Properties predicted by machine learning for materials that may not exist (not calculations)

ML-r2SCAN+rVV10 run on tetragonal Cd₅SeS₄ [I-4m2], 300 K finished: wave-like tunneling share of κL in percent = 2.1